# Approximate values from a learned model

With ML-r2SCAN with HSE06 band edges, we obtain for interstitial H in MgB7 (Imma) (in the growth that favours it most) (remark: further charges may be stable) a formation energy with Fermi level in mid gap of 1.03 eV.
With ML-r2SCAN+rVV10 with HSE06 band edges, we obtain for a vacancy on the Ce sublattice in orthorhombic CsCe2CuS4 (Cmcm) (in the growth that favours it most) (remark: further charges may be stable) a formation energy with Fermi level in mid gap of 1.30 eV.
Calculations on a Ga self-interstitial in monoclinic Ba5Ga6O14 (P21/c) (in the growth that favours it most) with ML-r2SCAN with HSE06 band edges (remark: further charges may be stable) yield a formation energy with Fermi level in mid gap of 1.12 eV.
With ML-r2SCAN with HSE06 band edges, we obtain for antisite Al on the Mg sublattice in spinel MgAl2S4 (in the growth that favours it most) (remark: further charges may be stable) a formation energy with Fermi level in mid gap of -0.86 eV.
Calculations on Pd on B's site in YBS3O12 (C2/c) (in the growth that favours it most) with ML-r2SCAN with HSE06 band edges (remark: further charges may be stable) yield a formation energy with Fermi level in mid gap of 1.20 eV.
With ML-r2SCAN with HSE06 band edges, we obtain for Ho on La's site in LaMnO(AsO4) (P-1) (in the growth that favours it most) (remark: further charges may be stable) a formation energy with Fermi level in mid gap of 0.44 eV.
With ML-r2SCAN with HSE06 band edges, we obtain for P vacancy in K3Tb(PO4)2 (P-3m1) (in the growth that favours it most) (remark: further charges may be stable) a formation energy with Fermi level in mid gap of 4.08 eV.
Calculations on antisite vanadium on the Tl sublattice in orthorhombic Tl3VSe4 (Pnma) (in the growth that favours it most) with ML-r2SCAN+rVV10 with HSE06 band edges (remark: further charges may be stable) yield a formation energy with Fermi level in mid gap of 1.34 eV.